Surrogate-model predictions

Q: What does surrogate DFT-HSE06 give for the complex formed by Be at the B position and O at an interstitial site (Be_B–O_i) in h-BN (remark: shallow levels aren't counted)?
A: The (+/0) CTL above the VBM is 0.45 eV.

Task: estimate the ML-estimated DFT-r2SCAN result for Sc migration by the vacancy mechanism in BeO in P63mc (wurtzite, on Be's site, paired with a vacancy of Be, charge -1).
Answer: migration barrier 2.3 eV

Q: What does ML-predicted DFT-HSE06 give for the complex formed by Be at the Ga position and Re at the Ga position (Be_Ga–Re_Ga) in β-Ga2O3?
A: The binding energy Eb (neutral pair from neutral constituents, > 0 is attractive) is 2.92 eV.

Q: What does ML-estimated DFT-HSE06 give for Bi on Si's site next to Te on Si's site in 4H-SiC in P63mc?
A: The binding energy Eb (neutral pair from neutral constituents, > 0 is attractive) is 0.71 eV.